Machine-learning estimates, not calculations

| compound | theory | remark | work of separation [J/m²] |
|---|---|---|---|
| Pnnm Pd2B(010) on Pm-3m YAg(110) | ML-estimated r2SCAN+rVV10 | - | 2.89 |
| MoSi₂(001)/TiTc(110) stack | ML-estimated r2SCAN+rVV10 | - | 4.67 |
| Pnma IrGe(011) on Fm-3m Rh(111) | ML-estimated r2SCAN+rVV10 | - | 3.4 |
| YRh₂(110)/Ba₂ZnBi₂(011) stack | ML-estimated r2SCAN+rVV10 | this method failed a lab check: work of separation | 1.99 |
| In(101)/FeAs₂(001) stack | ML-estimated r2SCAN+rVV10 | this method failed a lab check: work of separation | 1.7 |
| Cu₆Sn₅(001)/YCrO₃(001) stack | ML-estimated r2SCAN+rVV10 | this method failed a lab check: work of separation | 1.13 |
| Mg(0001) on C49-structured TiSi₂(010) | ML-estimated r2SCAN+rVV10 | this method has passed no lab check, and failed one on pairs that react | 1.82 |
| MnAl(001)/orthorhombic BaTiO₃(100) stack | ML-estimated r2SCAN+rVV10 | this method failed a lab check: work of separation | 2.68 |